Output of a DFT surrogate for real and hypothetical materials

[ML-r²SCAN] Ca2Cd2IrPt in Pca21: plasma frequency ωp = 3.4 eV
[ML-r2SCAN, from the Fermi surface] La7Hf3Al9Rh3Au in C2: mean intraband plasma frequency = 2.0 eV
[ML-r²SCAN] TbCu2Ga3 in P6/mmm: plasma frequency ωp = 5.1 eV
[ML-r²SCAN] Zr9Zn3InCu2Rh in Pm: plasma frequency ωp = 2.1 eV
[ML-r²SCAN] LuLa2Pt in Cmcm: plasma frequency ωp = 2.6 eV
[ML-r²SCAN] Sc8GaS4 in I4/m: plasma frequency ωp = 2.0 eV
[ML-r²SCAN] Nb4Fe5Zn in P4/mmm: plasma frequency ωp = 2.9 eV
[ML-r²SCAN] Mg5Cu6Bi in Cmmm: plasma frequency ωp = 5.4 eV
[ML-r²SCAN] Mg5GeGa6 in Immm: plasma frequency ωp = 8.3 eV
[ML-r²SCAN] Sc3SnN in Cmmm: plasma frequency ωp = 2.8 eV
[ML-r²SCAN] RhCa2Zn9 in R-3m: plasma frequency ωp = 3.9 eV
[ML-r²SCAN] Ta5Ru6Sb in Immm: plasma frequency ωp = 3.0 eV
[ML-r²SCAN] TiNbFe in Imma: plasma frequency ωp = 3.3 eV
[ML-r²SCAN] SrRh6Ge2 in C2/m: plasma frequency ωp = 3.1 eV
[ML-r²SCAN] Ni12Au3Ga in P4/mmm: plasma frequency ωp = 4.8 eV
[ML-r²SCAN] BaPd3Zn2 in P6/mmm: intraband plasma energy at the r2SCAN level = 4.7 eV
[ML-r2SCAN+rVV10] Sr2PtZn2 in C2/m: plasma frequency ωp = 3.3 eV
[ML-r²SCAN] AgFeZn2 in P4/mmm: plasma frequency ωp = 4.9 eV
[ML-r²SCAN] Ni13Ir3 in R-3m: plasma frequency ωp = 4.5 eV
[ML-r²SCAN] SrAg7 in Fm-3m: plasma frequency ωp = 6.0 eV
[ML-r²SCAN] BaRu4P3 in P4/mmm: plasma frequency ωp = 3.9 eV
[ML-r²SCAN] Li2Ca3TiZn15Ir3 in Cmcm: plasma frequency ωp = 2.9 eV
[ML-r²SCAN] CrZn2Al8 in C2/m: plasma frequency ωp = 5.2 eV
[ML-r²SCAN] TiNbCoRh5Au12 in Cmmm: plasma frequency ωp = 3.4 eV